Machine-learning estimates, not calculations

orthorhombic perovskite-structured YAlO₃ (001) covered by CuZn (110); surrogate r²SCAN+rVV10 (remark: this method failed a lab check: a work of adhesion's change between two substrates); W_sep: 1.22 J/m2
orthorhombic MgGeN₂ (100)/hexagonal GaN (101̄0) junction; surrogate r²SCAN+rVV10; W_sep: 4.04 J/m2